Machine-learning estimates, not calculations

ML-estimated r²SCAN+rVV10 gives P63/mmc Ti3Al(0001) on Fd-3m SrPd2(111) a work of separation of 2.62 J/m². ML-estimated r²SCAN+rVV10 gives a cubic InP(110)/monoclinic Cu2SiS3(010) stack a work of separation of 0.54 J/m².